Estimated by a model fitted to DFT

* orthorhombic ScSi(010) deposited on cubic HoTl(111): surrogate r²SCAN+rVV10 interfacial work of separation 1.88 J/m^2
* P63/mmc Cr2AlC(0001) on P-3m1 Ge2As2Te5(0001): surrogate r²SCAN+rVV10 (remark: this method failed a lab check: work of separation) interfacial work of separation 2.26 J/m^2
* tetragonal Zr₉S₂(101) deposited on ζ-Fe2N-type W₂C(010): surrogate r²SCAN+rVV10 interfacial work of separation 5.01 J/m^2
* orthorhombic SrSn(010) deposited on B1 KI(110): surrogate r²SCAN+rVV10 (remark: this method failed a lab check: work of separation) interfacial work of separation 0.31 J/m^2
* L12 VRh₃(110) deposited on orthorhombic Nb₂C(011): surrogate r²SCAN+rVV10 interfacial work of separation 4.07 J/m^2
* hexagonal CuS(0001) deposited on orthorhombic Nb₂B₃(010): surrogate r²SCAN+rVV10 interfacial work of separation 3.59 J/m^2
* orthorhombic Ni₂Si(100) deposited on tetragonal NbRu(110): surrogate r²SCAN+rVV10 interfacial work of separation 4.38 J/m^2
* orthorhombic TiSi(210) deposited on cubic YSb(100): surrogate r²SCAN+rVV10 interfacial work of separation 1.36 J/m^2